However they are worded, all statements below give machine-learned estimates of the named method's results, not calculations or measurements. Some random noise has been added.

Within estimated HSE06, the incremental interstitial binding energy for Ge containing a single N interstitial attached to a vacancy with three Al on neighbouring lattice sites (remark: all defects neutral) comes to 5.53 eV.
With estimated HSE06, the binding energy (cost of moving the two defects far apart, all species neutral) for a defect pair in Ge with an interstitial Pt atom next to a substitutional C atom is 0.4 eV.
For the Ru(0001)-on-C-ended tungsten carbide-type WC(0001) interface carrying a sheet density of 7.5e14 C atoms per cm² (remark: not checked against measurements), the estimated r2SCAN relaxed film-substrate work of separation is about 2.94 J/m².
Estimated HSE06 predicts the binding energy (drop in energy from two distant neutral defects to one neutral pair) for the Br-on-Se substitution with Cd occupying one Zn site as its nearest neighbour in zinc-blende ZnSe to be 0.7 eV.
The estimated r2SCAN prediction for the segregation energy (final minus initial energy as the dopant leaves the semiconductor interior for the best interface site) of one Nb atom in an interstitial position at the SiGe(110) face beneath a layer of K (remark: an idealized interface) is about -1.80 eV.
In estimated r2SCAN, the interfacial segregation energy (energy at the preferred interface site, taking the semiconductor interior as zero) associated with As at a site normally held by Ge located at the Ge(110)/VNi3 boundary (remark: an idealized interface) is -1.3 eV.
